Task: estimate the ML-r2SCAN result for a-ZrO2 with a crystalline NbZr overlayer (remark: a learned potential made the glass).
Answer: unrelaxed work of separation 3.96 J/m²

Q: What does ML-r2SCAN give for a-HfO2 with a crystalline Cu3Ta overlayer, interfacial oxygen 2 nm⁻² (remark: a learned potential made the glass)?
A: The unrelaxed work of separation is 3.21 J/m².

Q: What does ML-r2SCAN give for Ga3Mg on amorphous ZrO2 (remark: a learned potential made the glass)?
A: The unrelaxed work of separation is 1.54 J/m².

Task: estimate the ML-r2SCAN result for a-HfSiO4 with a crystalline Pt3Ti overlayer (remark: a learned potential made the glass).
Answer: unrelaxed work of separation 1.89 J/m²

Q: What does ML-r2SCAN give for crystalline Nb3VN4 on amorphous ZrO2 with 4.5 O/nm² between them (remark: a learned potential made the glass)?
A: The unrelaxed work of separation is 4.21 J/m².

Task: estimate the ML-r2SCAN result for Hf3Mg on amorphous ZrO2 (remark: a learned potential made the glass).
Answer: unrelaxed work of separation 3.38 J/m²

Task: estimate the ML-r2SCAN result for a-HfO2 with a Ti3Mg overlayer (remark: a learned potential made the glass).
Answer: unrelaxed work of separation 3.10 J/m²

Q: What does ML-r2SCAN give for a-Al2O3 with a BiTi overlayer (remark: a learned potential made the glass)?
A: The unrelaxed work of separation is 0.50 J/m².

Task: estimate the ML-r2SCAN result for a-Al2O3 with a Pt3Ni overlayer, interfacial oxygen 2 nm⁻² (remark: a learned potential made the glass).
Answer: unrelaxed work of separation 1.62 J/m²

Task: estimate the ML-r2SCAN result for a-ZrO2 with a crystalline WPd overlayer (remark: a learned potential made the glass).
Answer: unrelaxed work of separation 2.54 J/m²

Task: estimate the ML-r2SCAN result for Bi3Ni on amorphous ZrO2 (remark: a learned potential made the glass).
Answer: unrelaxed work of separation 0.14 J/m²

Task: estimate the ML-r2SCAN result for a-Al2O3 with a largely disordered Ni3Nb overlayer (remark: a learned potential made the glass).
Answer: unrelaxed work of separation 2.74 J/m²

Q: What does ML-r2SCAN give for a-HfO2 with an Au3Mg overlayer (remark: a learned potential made the glass)?
A: The unrelaxed work of separation is 1.64 J/m².

Task: estimate the ML-r2SCAN result for LuIr on amorphous Al2O3 (remark: a learned potential made the glass).
Answer: unrelaxed work of separation 2.91 J/m²

Task: estimate the ML-r2SCAN result for CdTi on amorphous Al2O3 (remark: a learned potential made the glass).
Answer: unrelaxed work of separation 1.21 J/m²

Q: What does ML-r2SCAN give for a-HfO2 with a crystalline V3Pt overlayer (remark: a learned potential made the glass)?
A: The unrelaxed work of separation is 3.53 J/m².